Rough figures, taken from calculations and perturbed at random

O-site C neighboring Hf-site Si (C_{O}–Si_{Hf}) in o-hafnia (#29) was studied in approximate DFT-HSE06 (remark: some electrons of C_O–Si_Hf(-4) may be the host's own), where its E(2−/4−) - E_VBM equals 5.43 eV.
Within approximate DFT-HSE06, B-site Al neighboring N-site C (Al_{B}–C_{N}) in hexagonal boron nitride is found to have an E(0/1−) - E_VBM of 2.54 eV.
Within approximate DFT-HSE06, N-site As (As_{N}) in w-aluminum nitride (remark: As_N can rearrange into a lower defect) is found to have an E(3+/2+) - E_VBM of 0.96 eV.
O-site C neighboring Al-site Ti (C_{O}–Ti_{Al}) in α-aluminum oxide was studied in approximate DFT-HSE06, where its E(1+/0) - E_VBM equals 3.09 eV.
N on O's site next to interstitial H in rhombohedral LaAlO3 (R-3c) was studied in approximate DFT-HSE06 (remark: the host may rearrange around N_O–H_i(+2)), where its E(4+/2+) - E_VBM equals 1.06 eV.
C on O's site next to Ti on Hf's site in HfZrO4 (Pc) (an ordered alloy) was studied in approximate DFT-HSE06 (remark: the host may rearrange around C_O–Ti_Hf(+4)), where its E(4+/2+) - E_VBM equals 2.5 eV.
Sb on Si's site next to Te on Si's site in diamond cubic Si (Fd-3m) was studied in approximate DFT-HSE06, where its E(2+/1+) - E_VBM equals -0.06 eV.
Within approximate DFT-HSE06, Si-site Ga neighboring Si-site Ga (Ga_{Si}–Ga_{Si}) in 4H-silicon carbide is found to have an E(1−/2−) - E_VBM of 1.09 eV.
Within approximate DFT-HSE06, a S-vacancy complex (S_{Ge}–v_{Ge}) in germanium-I is found to have an E(0/1−) - E_VBM of 0.37 eV.
N-site O neighboring H in an interstitial position (O_{N}–H_{i}) in beta-silicon nitride was studied in approximate DFT-HSE06 (remark: the host may rearrange around O_N–H_i(0)), where its E(0/2−) - E_VBM equals 5.51 eV.
Within approximate DFT-HSE06, Ga-site C neighboring Ga-site Ge (C_{Ga}–Ge_{Ga}) in wurtzite gallium nitride is found to have an E(2+/1+) - E_VBM of 3.01 eV.
A missing In atom (v_{In}) in c-indium(III) oxide was studied in approximate DFT-HSE06 (remark: v_In(+2) can rearrange into a lower defect; the host may rearrange around v_In(+2); the host may rearrange around v_In(+1)), where its E(2+/1+) - E_VBM equals 0.43 eV.
Within approximate DFT-HSE06, Te-site Cl (Cl_{Te}) in sphalerite zinc telluride (remark: the host may rearrange around Cl_Te(-1)) is found to have an E(1+/1−) - E_VBM of 2.33 eV.
Zn-site Al neighboring O-site N (Al_{Zn}–N_{O}) in InGaZnO4 (IGZO) (#10) (an ordered alloy) was studied in approximate DFT-HSE06, where its E(1+/0) - E_VBM equals 1.43 eV.